amorphous 24.2Al2O3·38.5ZnO·37.3TiO2 | ML-r2SCAN+rVV10 (remark: a learned potential made the glass) | Young's modulus (Y) 120 GPa
YRh2GaSi (001) surface in P4/nmm, no. 129 | ML-r2SCAN meta-GGA | vacuum work function 3.42 eV
BaB2Se6(001) (Cmce) grown on ZrGeTe4(010) (Cmc2_1) | ML-r2SCAN+rVV10 with HSE06 band edges | valence-band edge of the film above that of the substrate -1.19 eV
MgU6Ga13Pt3 in Ia-3d, no. 230 | ML-r2SCAN meta-GGA | predicted VBM–CBM gap 0.00 eV
SrCaMg8O10 in C2/m, no. 12 | ML-r2SCAN meta-GGA | shear modulus G 98 GPa
VGe2 (010) surface in C2/m, no. 12 | ML-r2SCAN meta-GGA | vacuum work function 4.44 eV
BaSb2(P2O7)3 in P2_1/c, no. 14, neutral antimony vacancy, μ_Sb at the Sb-rich limit | ML-r2SCAN meta-GGA | E_form 11.82 eV
amorphous Al0.66Sr0.34O0.78N0.367 | ML-r2SCAN with HSE06's shift (remark: a learned potential made the glass; this method failed a lab check) | predicted E_Tauc 3.85 eV
AlF3 in Cmcm, no. 63, oxygen substituting for fluorine | ML-r2SCAN with HSE06 band edges (remark: further charges may be stable) | transition level ε(+/0) measured from the VBM 1.96 eV
film of Ni(111) (Fm-3m) on CdS(10-10) (P6_3mc) | ML-r2SCAN+rVV10 (remark: this method failed a lab check) | ideal work of separation (W_sep) 1.58 J/m2
Rb2B2S7 in C2/c, no. 15 | ML-r2SCAN+rVV10 | m_h* 3.6 m₀
SrYO3 in R3, no. 146 | ML-r2SCAN meta-GGA | ε_∞ 3.58
Rh(001) on Ta-ended TaN(10−11) (tungsten carbide structure) | ML-r2SCAN+rVV10 (remark: this method failed a lab check) | separation work 5.63 J/m2
CaSi8SO18 in Cmce, no. 64 | ML-r2SCAN meta-GGA | m_h* 10.2 m₀
Hf4Ta3MnN11 (010) surface in Immm, no. 71 | ML-RPBE | DFT-RPBE adsorption energy E_ads of N 1.02 eV
Y2InNbO7 in Imma, no. 74 | ML-r2SCAN meta-GGA | conduction-band effective mass 1.14 m₀
Cu2CdSnS4 in I-4, no. 82, cobalt interstitial, at the allowed chemical potentials that minimize its formation energy | ML-r2SCAN with HSE06 band edges (remark: further charges may be stable) | defect formation energy at mid-gap 1.76 eV
film of MoO2(101) (P4_2/mnm) on SrO(100) (Fm-3m) | ML-r2SCAN+rVV10 with HSE06 band edges (remark: this method failed a lab check) | electron barrier height 1.28 eV
MoCoB in Imm2, no. 44 | ML-r2SCAN meta-GGA | predicted VBM–CBM gap 0.00 eV
KNaCaPuO4 in P-1, no. 2 | ML-HSE06 hybrid DFT | predicted VBM–CBM gap 3.07 eV
amorphous 42BaO·37TiO2·11ZrO2·10SiO2 | ML-r2SCAN meta-GGA (remark: a learned potential made the glass) | DC dielectric constant 15.2
AgSc2AsS2 in I-4m2, no. 119 | ML-r2SCAN meta-GGA | predicted VBM–CBM gap 0.11 eV
Cs3ICl2O12 in C2 | ML-r2SCAN meta-GGA | shear modulus G 8.6 GPa
amorphous Fe29B7P64 | ML-r2SCAN meta-GGA (remark: a learned potential made the glass) | density ρ 4.84 g cm⁻³